Surrogate-model predictions

Compound & Symmetry & Case & Functional & Migration barrier [eV] \\
\hline
La2O3 & P-3m1 & As migration by the interstitial mechanism, hexagonal, charge +5 & ML-HSE06 & 1.84 \\